1. monoclinic Ba6SrSi3Cl24F2 (space group C2/m): ML-r²SCAN ∂Eg/∂p 28 meV/GPa
2. rhombohedral CdMn(CO3)2 (space group R-3): ML-r2SCAN+U+rVV10 ∂Eg/∂p -7 meV/GPa
3. monoclinic Ba14PPt14O41 (space group P21): ML-r²SCAN ∂Eg/∂p 2 meV/GPa
4. AlNO4 (space group P3121): ML-r²SCAN ∂Eg/∂p 8 meV/GPa
5. triclinic SrGeB2S6 (space group P1): ML-r²SCAN ∂Eg/∂p -20 meV/GPa
6. triclinic In11Ta3O24 (space group P1): ML-r²SCAN ∂Eg/∂p 35 meV/GPa
7. rhombohedral GaLa7O12 (space group R-3): ML-r²SCAN ∂Eg/∂p 19 meV/GPa
8. La3Ti2SbO11 (space group Pmc21): ML-r²SCAN ∂Eg/∂p 7 meV/GPa
9. Ba2SrAsN (space group P21/m): ML-r2SCAN+rVV10 ∂Eg/∂p -42 meV/GPa
10. rhombohedral CaMgS2 (space group R-3m): ML-r²SCAN ∂Eg/∂p -31 meV/GPa
11. monoclinic AgAs3O8 (space group C2/m): ML-r²SCAN ∂Eg/∂p -60 meV/GPa
12. monoclinic YHg2O4 (space group C2/c): ML-r²SCAN ∂Eg/∂p 0 meV/GPa
13. orthorhombic SrCu(VO4)(OH) (space group P212121): ML-r²SCAN ∂Eg/∂p -23 meV/GPa
14. rhombohedral Tl2SrMo2O8 (space group R-3m): ML-r²SCAN ∂Eg/∂p -160 meV/GPa
15. rhombohedral barium orthothiophosphate (space group R-3m): ML-r2SCAN+rVV10 ∂Eg/∂p -39 meV/GPa
16. Mg2ZnGeTe4 (space group I-42m): ML-r2SCAN+rVV10 ∂Eg/∂p -48 meV/GPa
17. monoclinic Cs2Ag2HfS4 (space group C2/c): ML-r2SCAN+rVV10 ∂Eg/∂p 19 meV/GPa
18. monoclinic Ag2IrF6 (space group C2/m): ML-r²SCAN ∂Eg/∂p -29 meV/GPa
19. Rb7Eu7YP8SO28 (space group C2/c): ML-r2SCAN+rVV10 ∂Eg/∂p 7 meV/GPa
20. Ba5Si6Sn5Ge9O45 (space group C2/c): ML-r²SCAN ∂Eg/∂p 72 meV/GPa
21. rhombohedral Mn3SeO6 (space group R-3): ML-r2SCAN+U ∂Eg/∂p 9 meV/GPa
22. cubic Rb2Hg(CuN)4 (space group Fd-3m): ML-r2SCAN+rVV10 ∂Eg/∂p 19 meV/GPa
23. Sr2ZnMgO2S2 (space group P3m1): ML-r²SCAN ∂Eg/∂p 60 meV/GPa
24. Sr3CaSi2O8 (space group P-3m1): ML-r²SCAN ∂Eg/∂p 67 meV/GPa
25. monoclinic Zn2Al2O5 (space group C2): ML-r²SCAN ∂Eg/∂p 26 meV/GPa
26. ZnRh4F10 (space group R-3m): ML-r2SCAN+U ∂Eg/∂p 11 meV/GPa
27. triclinic C24H24NiN6O8S2 (space group P-1): ML-r2SCAN+rVV10 ∂Eg/∂p -64 meV/GPa
28. monoclinic BMn5O12 (space group C2/m): ML-r2SCAN+U+rVV10 ∂Eg/∂p -13 meV/GPa
29. CdP4 (space group P41212): ML-r²SCAN ∂Eg/∂p -33 meV/GPa
30. orthorhombic CdCu2Ge4Rh2S7 (space group Pmn21): ML-r²SCAN ∂Eg/∂p 11 meV/GPa
31. monoclinic C5H8LiNO4 (space group P21): ML-r²SCAN ∂Eg/∂p -26 meV/GPa
32. orthorhombic La3H10CdCl2O2S (space group Pna21): ML-r2SCAN+rVV10 ∂Eg/∂p 1 meV/GPa